The numbers that follow are not calculations or measurements: all are machine-learned estimates of what the specified method would give. Some random noise has been added.

For the Eb (neutral defects, positive if bound) of Ba on Be's site next to interstitial N in wurtzite BeO (P63mc), ML-estimated HSE06 hybrid DFT yields 1.25 eV.
Note on a vacancy of Mo next to La on Mo's site in 2H-MoS2 (P63/mmc): pairing energy (neutral defects, positive means attraction) with ML-estimated HSE06 hybrid DFT is 0.9 eV.
The binding energy E_b (neutral defects, positive if bound) that ML-estimated HSE06 hybrid DFT assigns to the Cl_Se-W_i associate in zinc-blende ZnSe is 0.21 eV.
Using ML-estimated HSE06 hybrid DFT, we find that the defect-defect binding energy for the zinc adatom and one oxygen atom adsorbed on the sheet on neighbouring sites in 1L-WSe2 (remark: all defects neutral) is about 0.7 eV.
When the (In_Ca + Nb_Ca) complex in fluorite CaF2 is treated with ML-estimated HSE06 hybrid DFT, the association energy for neutral pair from neutral constituents (positive means attraction) is 0.3 eV.
In the ML-estimated HSE06 hybrid DFT description of Br on N's site next to interstitial Co in wurtzite GaN (P63mc), the binding energy of the complex for neutral defects (positive if bound) is about 0.5 eV.
Based on ML-estimated HSE06 hybrid DFT, the binding energy of the complex (neutral pair from neutral constituents, > 0 is attractive) for the complex formed by interstitial O and the C interstitial in rutile (titania) is estimated at 2.0 eV.
The ML-estimated HSE06 hybrid DFT functional places the binding energy (positive if they attract) (between neutral defects) for the (Li_i + N_i) complex in theta-Al2O3 at 3.8 eV.
If ML-estimated HSE06 hybrid DFT is used for a vacancy of O next to Ca on Ti's site in tetragonal SrTiO3 (I4/mcm), the resulting association energy (energy cost of separating the pair) for neutral defects is 4.7 eV.
With ML-estimated HSE06 hybrid DFT, the binding energy (positive if they attract) (between neutral defects) for the Hf-Ni pair (Hf_i–Ni_i) in 2H-tungsten(IV) sulfide is about 0.0 eV.
For W on Ga's site next to interstitial B in wurtzite GaN (P63mc), ML-estimated HSE06 hybrid DFT gives the complex binding energy (isolated defects minus complex) for neutral defects as -0.2 eV.
Evaluating the complex binding energy (neutral pair from neutral constituents, isolated defects minus complex) for the Hf-Y pair (Hfᵢ–Y_C) in cubic C (Fd3̄m) with ML-estimated HSE06 hybrid DFT gives 7.0 eV.
Modelling Fe on Mo's site next to interstitial Pt in 2H-MoS2 (P63/mmc) with ML-estimated HSE06 hybrid DFT, one finds that the binding energy Eb for neutral defects (energy cost of separating the pair) is 1.5 eV.
This section concerns the B–Cl complex (B(i)–Cl(As)) in CuAu-I ordered InGaAs2 (an ordered alloy), whose binding energy (positive if they attract) (between neutral defects) in ML-estimated HSE06 hybrid DFT is 0.90 eV.
As for the S(Te)–Zr(i) pair in CdTe, the binding energy (positive if they attract) (between neutral defects) with ML-estimated HSE06 hybrid DFT comes out at about 0.4 eV.
At the ML-estimated HSE06 hybrid DFT level, the complex binding energy (sum of the two neutral formation energies minus that of the neutral pair) for 1L-WSe2 containing one zirconium atom adsorbed on the sheet and an adsorbed titanium atom as nearest neighbours is 2.4 eV.
According to ML-estimated HSE06 hybrid DFT, the binding energy Eb (positive means attraction) for neutral pair from neutral constituents for Al on Cd's site next to Br on Te's site in zinc-blende CdTe (F-43m) equals about 0.2 eV.
